Estimated by a model fitted to DFT

According to ML-predicted HSE06 hybrid DFT, a defect pair of yttrium incorporated on the silicon sublattice and lithium incorporated on the silicon sublattice in α-quartz SiO$_2$ has a pair binding energy ((Li$_{\mathrm{Si}}$–Y$_{\mathrm{Si}}$)′′′′ formed from Li$_{\mathrm{Si}}$′′′ + Y$_{\mathrm{Si}}$′, > 0 is attractive) of -1.75 eV.
According to surrogate HSE06 hybrid DFT, a defect pair of nickel at an interstitial site and interstitial gallium in wurtzite GaN (remark: shallow levels aren't counted) has a (+1/0) CTL above the VBM of 3.11 eV.
At the estimated HSE06 hybrid DFT level, Br on S's site next to interstitial Li in 2H-WS2 (P63/mmc) shows a pair binding energy ((Br$_{\mathrm{S}}$–Li$_{\mathrm{i}}$)$^{••}$ formed from Br$_{\mathrm{S}}^{•}$ + Li$_{\mathrm{i}}^{•}$, > 0 is attractive) of -0.53 eV.
According to ML-predicted HSE06 hybrid DFT, Re on Ga's site next to a vacancy of As in zinc-blende GaAs (F-43m) (remark: shallow levels aren't counted) has a (0/-1) CTL above the VBM of 0.86 eV.